| crystal | space group | system | method | ionisation energy [eV] |
|---|---|---|---|---|
| ZrO3 (zirconium oxide) | R3c | (01-12)-oriented surface | ML-r²SCAN | 6.60 |